Estimated by a model fitted to DFT

cubic germanium(110) deposited on orthorhombic Sr3As4(110) by ML-predicted r2SCAN+rVV10 => work of separation 1.06 J/m²